ML-r²SCAN+rVV10 predicts that amorphous Si47H46N7 at 1.890 g/cm³ (remark: a learned potential made the glass) has a formation energy per atom (E_form) of 0.0 eV per atom.
ML-r²SCAN+rVV10 gives non-crystalline 35.4MgO–27.6TiO2–26.5HfO2–10.5La2O3 (mol%) (remark: a learned potential made the glass) a formation energy per atom (E_form) of -3.4 eV per atom.